Approximate values from a learned model for possibly hypothetical materials.

ML-GGA-PBEsol gives Hf3ScN3 [Cm] a Young's modulus E of 337 GPa. ML-r2SCAN+rVV10 predicts that Ca3B2Pb2O8 [R-3c] has a predicted logarithmic volume derivative of the minimum direct bandgap of 2.32 eV.